Neural-network predictions for possibly hypothetical materials.

We ran ML-r²SCAN+rVV10 on a film of pyrite-type PdSb₂ (100) on cubic C (111), coincidence cell 4 (remark: this method failed a lab check) and found that its interfacial work of separation is 3.08 J/m^2.

When a film of cubic ZrO₂ (110) on orthorhombic GeS (001), coincidence cell 3 is calculated with ML-r²SCAN+rVV10 (remark: this method failed a lab check), the interfacial work of separation is 0.82 J/m^2.

When a film of L21 Co₂MnAl (100) on tetragonal BAsO₄ (100) is calculated with ML-r²SCAN+rVV10 (remark: this method failed a lab check), the interfacial work of separation is 1.92 J/m^2.

We ran ML-r²SCAN+rVV10 on Fm-3m HfO2(110) on F-43m AlP(110) (remark: this method failed a lab check) and found that its interfacial work of separation is 1.58 J/m^2.

When Pc Ag2ZnSiS4(010) on C2/c VS4(11-1) is calculated with ML-r²SCAN+rVV10 (remark: this method failed a lab check), the interfacial work of separation is 0.29 J/m^2.

We ran ML-r²SCAN+rVV10 on a film of hexagonal Pr (0001) on cubic CaS (100) (remark: this method failed a lab check) and found that its interfacial work of separation is 0.87 J/m^2.

When P-3m1 HfS2(0001) on R-3c LaAlO3(11-20) is calculated with ML-r²SCAN+rVV10 (remark: this method failed a lab check), the interfacial work of separation is 0.37 J/m^2.

When a film of cubic NaBr (100) on monoclinic ZrO₂ (111̄) is calculated with ML-r²SCAN+rVV10 (remark: this method failed a lab check), the interfacial work of separation is 0.46 J/m^2.